A fitted model's guesses for known or invented materials (not first-principles results)

ML-r2SCAN predicts that a BaTi₂NiO₅(013) slab (space group Immm) has an ionization potential (IP) of 3.10 eV.
ML-r2SCAN predicts that an YBi(BS₃)₂(10-17) slab (space group R-3) has an ionization potential (IP) of 6.25 eV.
ML-r2SCAN+rVV10 predicts that an AgAlSe₂(001) slab (space group P-4m2) has an ionization potential (IP) of 5.09 eV.
ML-r2SCAN+rVV10 predicts that a Ge₃Fe₂S₃(41-50) slab (space group R-3) has an ionization potential (IP) of 4.90 eV.
ML-r2SCAN gives the (001) surface of NaTi2Tl2OF9 (space group Cm) an ionization potential (IP) of 6.99 eV.
ML-r2SCAN predicts that a Ca₂Sr₃Ge₂N₆(110) slab (space group C2/c) has an ionization potential (IP) of 2.70 eV.
ML-r2SCAN gives a Ra₂CeO₄(112) slab (space group I4/mmm) an ionization potential (IP) of 3.97 eV.
ML-r2SCAN predicts that a Li₂Ho₃Sc₃Ge₂S₁₄(010) slab (space group Cc) (remark: 4f levels left out) has an ionization potential (IP) of 6.10 eV.